## BaTh2PaAgPb2S10 (Cmc2_1)
ML-r2SCAN+rVV10 results
heat of formation: -1.64 eV per atom

## BaSr4Au2O8 (I4/mmm), point defect N_O
ML-r2SCAN with HSE06 band edges results
remark: further charges may be stable
(0/-) thermodynamic transition level above the valence band edge: 2.24 eV

## Ba2PSbSe5 (Cmc2_1)
ML-r2SCAN+rVV10 results
predicted band gap: 0.48 eV

## Cd2MgS3 (Cmc21), (100) surface, from the bulk band edges
ML-r²SCAN results
E_vac − E_VBM: 6.65 eV

## Ru4Ge3 (Pnma), Ru–Ge antisite pair, charge: 0
ML-r²SCAN results
energy cost of swapping two nearby atoms: 1.36 eV

## NiBRuPt7 (P-6m2)
ML-r²SCAN results
predicted band gap: 0.00 eV

## Cs2PaF7(001) surface (C2/c)
ML-r²SCAN results
γ_surf: 0.21 J/m2

## AsOF3 (P2_1/c), point defect O_F
ML-HSE06 results
remark: further charges may be stable
(0/-) thermodynamic transition level above the valence band edge: 3.44 eV

## AlGaN2(100) [Pmc2_1] [wurtzite (11-20)] with a trimolybdenum silicide (100) [Pm-3n] overlayer, lattice match 2
ML-r2SCAN+rVV10 results
remark: this method failed a lab check
interfacial work of separation: 2.84 J/m2

## Ge(SeO3)2 (Pa-3), Fe on Ge's site, in the growth that favours it most
ML-r2SCAN with HSE06 band edges results
remark: further charges may be stable
energy of defect formation with the Fermi level at the gap centre: 0.59 eV

## Co2Rh9Au (Fmmm)
ML-r²SCAN results
unscreened plasma frequency: 4.69 eV

## Ba2Mg6Zn (C2/m)
ML-r²SCAN results
heat of formation: -0.05 eV per atom

## Ba6La6ThSe17 (Pm)
ML-r2SCAN+rVV10 results
shear modulus: 24.1 GPa

## Ba2Hf7O16 (R-3), point defect Nb_Hf
ML-r2SCAN with HSE06 band edges results
remark: further charges may be stable
(+/0) thermodynamic transition level above the valence band edge: 4.08 eV

## KNaSe (P4/nmm)
ML-r2SCAN+rVV10 results
shear modulus: 13.5 GPa

## Nb8Fe2PtSb4 (I-42m)
ML-r²SCAN results
predicted band gap: 0.00 eV